# Surrogate-model predictions for known or invented materials

- K6O(PO4)Cl in F-43m: ML-r2SCAN E_bind of the hole polaron 481 meV